Task: estimate the ML-r²SCAN with HSE06's shift result for Hf13.3Si13Zr7O66.7 glass (remark: a learned potential made the glass; this method failed a lab check).
Answer: estimated E_g (Tauc) 5.6 eV